# Machine-learning estimates for materials that may not exist (not calculations)

When Ta(110) on KBr(001) (rock salt structure) is calculated with ML-r2SCAN+rVV10 (remark: this method failed a lab check), the work of separation (WoS) is 0.41 J m⁻².